Predictions of a model fitted to DFT for real and hypothetical materials.

When Cs2SnTe3O12 (space group R-3m) is calculated with ML-r²SCANh, the estimated band gap is 2.6 eV.
When BaIn8Cu2Os2 (space group Pmmm) is calculated with ML-r2SCAN, the G-modulus is 40 GPa.
When orthorhombic ScZn2Cu3 (space group Imm2, #44) is calculated with ML-r2SCAN, the bulk elastic modulus is 115 GPa.
We ran ML-r2SCAN on the tetragonal Ba3InTe4Cl (1 1 2) surface (space group I4/mcm, #140) and found that its surface energy γ is 0.4 J/m^2.
We ran ML-r2SCAN on a film of IrTc on amorphous HfSiO4 (remark: a learned potential made the glass) and found that its work of adhesion Wad for rigid separation is 1.3 J/m^2.
We ran ML-r2SCAN on the (100) surface of Y2ZnGa2 (space group P4/mbm) and found that its WF is 3.8 eV.
We ran ML-r²SCAN with HSE06's shift on amorphous Al0.8Si0.2O1.35N0.167 (remark: a learned potential made the glass; this method failed a lab check) and found that its estimated Eg (Tauc) is 5.4 eV.
We ran ML-r2SCAN on cubic Ba7Li2O8 (space group Fm-3m, #225) and found that its average lattice thermal conductivity κL at 300 K without isotope scattering (Boltzmann transport equation, r2SCAN) is 1.3 W m⁻¹ K⁻¹.
When the orthorhombic Zn2LaTi2TaO10 (1 2 0) surface (space group Pbcm, #57) is calculated with ML-r2SCAN, the surface energy γ is 1.0 J/m^2.
We ran ML-HSE06 on Ba3Tm2O5F2 (space group I4/mmm) and found that its optical permittivity ε_opt is 3.3.
When amorphous P36Sn17Se47 is calculated with ML-r²SCAN with HSE06's shift (remark: a learned potential made the glass; this method failed a lab check), the estimated Eg (Tauc) is 1.2 eV.
We ran ML-r2SCAN on orthorhombic LiAl2InSeS4 (space group Pmc21, #26) and found that its r2SCAN-calculated ε_inf is 4.7.
We ran ML-r2SCAN on a film of largely disordered Hf3Pd on amorphous Al2O3 (remark: a learned potential made the glass; this method failed a lab check) and found that its effective gate work function φm,eff is 3.7 eV.
We ran ML-HSE06+SOC on the InAsP (P fraction 0.8125)–GaAsP (P fraction 0.6875) heterointerface, coherently strained to (001)-oriented Al0.6875Ga0.3125As (remark: this method failed a lab check) and found that its conduction band offset of GaAs0.3125P0.6875 with respect to InAs0.1875P0.8125 is 0.4 eV.
We ran ML-r²SCAN+D4 on triclinic AgGeSeS (space group P-1, #2) and found that its bulk elastic modulus is 29 GPa.
When the orthorhombic As4P3 (0 0 1) surface (space group Pnma, #62) is calculated with ML-r²SCAN+D4, the surface energy γ is 0.2 J/m^2.
When tetragonal Mg2NbIn (space group I4/mmm, #139) is calculated with ML-r2SCAN, the bulk elastic modulus is 80 GPa.
We ran ML-r2SCAN on ScPd on SiGe(001) and found that its specific interface energy γi is 0.2 J/m^2.
We ran ML-HSE06 on orthorhombic Cs3Sr14NpSe15S3 (space group Aea2, #41) and found that its estimated band gap is 1.8 eV.
We ran ML-r²SCAN+rVV10 on a film of V (110) on monazite-type LaPO4 (010) (remark: this method failed a lab check) and found that its W_sep is 1.1 J/m^2.
When orthorhombic Ag2HgSiSeS3 (space group Pmn21, #31) is calculated with ML-r2SCAN, the formation enthalpy is -0.4 eV atom⁻¹.
When the cubic rubidium hexachloroplatinate (1 1 0) surface (space group Fm-3m, #225) (from the bulk band edges) is calculated with ML-HSE06, the VBM depth below vacuum is 8.1 eV.
When a HfTe2 (0001)/TeO2 (100) junction is calculated with ML-r²SCAN+rVV10 (remark: this method failed a lab check), the W_sep is 0.2 J/m^2.
We ran ML-r2SCAN on the tetragonal Mo2MnSi2 (2 0 1) surface (space group P4/mbm, #127) and found that its WF is 4.7 eV.